# A fitted model's guesses for known or invented materials

* non-crystalline SiC:H (42 at.% Si, 27 at.% C and 31 at.% H, mass density 1.929 g cm⁻³): ML-r²SCAN (remark: a learned potential made the glass) zero-frequency dielectric constant 7.7
* Sc2TeSe2 [Immm]: ML-r²SCAN effective mass of electrons 0.56 m₀